{"formula": "YInO3/Ba0.5Pb0.5SnO3 on BiInO3(001)", "xc": "an ML model of a dielectric-dependent hybrid + spin-orbit coupling", "remark": "this method failed a lab check", "CBM of Ba0.5Pb0.5SnO3 relative to YInO3 [eV]": -1.74}
{"formula": "trigonal lithium nickel ruthenium fluoride (LiNiRuF6)", "sg": "P-31c, No. 163", "xc": "ML-r2SCAN+U", "hole eff. mass [m_0]": 18.4}
{"formula": "amorphous HfO2–Y2O3 (67.5 mol% HfO2, 32.5 mol% Y2O3)", "xc": "ML-r2SCAN with HSE06's shift", "remark": "a learned potential made the glass; this method failed a lab check", "predicted Tauc optical gap [eV]": 5.49}
{"formula": "orthorhombic Ti5Nb5SnGeSb4", "sg": "Pnma, No. 62", "xc": "ML-r2SCAN+rVV10", "formation energy [eV per atom]": -0.51}
{"formula": "Al (111)/Sr4As2O (001) interface", "xc": "ML-r2SCAN+rVV10 with HSE06 band edges", "remark": "this method failed a lab check", "Schottky barrier to the conduction band [eV]": 0.47}
{"formula": "β-Ga1.5Al0.5O3/β-YLuO3 heterojunction on β-AlGaO3(−201)", "xc": "an ML model of a dielectric-dependent hybrid + spin-orbit coupling", "remark": "this method failed a lab check", "VBM of β-Al0.5Ga1.5O3 relative to β-YLuO3 [eV]": -0.74}
{"formula": "tetragonal Ca2SeS", "sg": "I-42d, No. 122", "xc": "ML-r2SCAN+rVV10", "modulus of rigidity [GPa]": 7.1}
{"formula": "kesterite Ag2ZnSiS4", "case": "paired Ag-on-Zn and Zn-on-Ag antisites, charge: 0", "xc": "ML-r2SCAN", "defect formation energy E_form of a closely spaced antisite pair [eV]": 0.52}
{"formula": "amorphous SiO2/HfO2 interface modified by an oxide layer of 75 at.% Ge and 25 at.% Y on a cation basis", "xc": "ML-r2SCAN", "remark": "a learned potential made the glass; this method failed a lab check; the HfO2 is largely crystalline", "gate threshold voltage shift [V]": -0.118}
{"formula": "amorphous Lu0.6Hf0.4O1.7 on Si", "xc": "ML-r2SCAN with hybrid band edges", "remark": "a learned potential made the glass; this method failed a lab check", "CBM of Lu0.6Hf0.4O1.7 relative to Si [eV]": 1.70}
{"formula": "Zn2TeS", "sg": "I-42d", "case": "Te and Zn on each other's sites, charge: 0", "xc": "ML-r2SCAN+rVV10", "defect formation energy E_form of a closely spaced antisite pair [eV]": 5.45}
{"formula": "Cu3Hf/amorphous HfO2 interface", "xc": "ML-r2SCAN", "remark": "a learned potential made the glass; this method failed a lab check", "WF_eff [eV]": 3.75}
{"formula": "CaTa on amorphous ZrO2 with 2 O/nm² between them", "xc": "ML-r2SCAN", "remark": "a learned potential made the glass", "unrelaxed work of separation [J/m2]": 3.58}
{"formula": "rhombohedral cadmium zinc telluride (Cd4ZnTe5)", "sg": "R3m, No. 160", "case": "(0001)-oriented surface, from the bulk band edges", "xc": "ML-r2SCAN", "ionization energy [eV]": 5.38}
{"formula": "orthorhombic barium yttrium silver sulfide (BaYAgS3)", "sg": "Cmcm, No. 63", "case": "(100)-oriented surface", "xc": "an ML model of the study of adsorption in HSE06+D4 (starting from r2SCAN's structures)", "E_ads(O) from HSE06+D4 [eV]": 1.39}
{"formula": "R-3c AlF3(10-11) on R-3m RbLuSe2(0001)", "xc": "ML-r2SCAN+rVV10 with HSE06 band edges", "VBM of AlF3 relative to RbLuSe2 [eV]": -7.25}
{"formula": "Si6H12PN3", "sg": "R3m", "xc": "ML-HSE06", "predicted band gap [eV]": 4.59}
{"formula": "monoclinic Tb4IrGa3 intermetallic", "sg": "Pm, No. 6", "xc": "ML-r2SCAN", "plasma frequency [eV]": 2.67}
{"formula": "Zn (0001)/MgPSe3 (0001) interface", "xc": "ML-r2SCAN+rVV10 with HSE06 band edges", "remark": "this method failed a lab check", "Schottky barrier to the conduction band [eV]": 0.61}
{"formula": "amorphous Ge4Te30Se66 (at.%)", "xc": "ML-r2SCAN with HSE06's shift", "remark": "a learned potential made the glass; this method failed a lab check", "predicted Tauc optical gap [eV]": 0.93}
{"formula": "triclinic SnSiO2F4", "sg": "P-1, No. 2", "xc": "ML-r2SCAN+rVV10", "electron effective mass [m_0]": 0.61}
{"formula": "KLaTiO4", "sg": "P4/nmm", "case": "(001) surface, from the bulk band edges", "xc": "ML-r2SCAN", "ionization energy [eV]": 4.16}
{"formula": "Mo (110)/SrO (001)", "xc": "ML-r2SCAN+rVV10 with HSE06 band edges", "Schottky barrier to the conduction band [eV]": 1.54}
{"formula": "Ge/Ga0.0625Al0.9375As heterojunction on Si(001)", "xc": "ML-HSE06 + spin-orbit coupling", "remark": "this method failed a lab check", "CBM of Al0.9375Ga0.0625As relative to Ge [eV]": -0.24}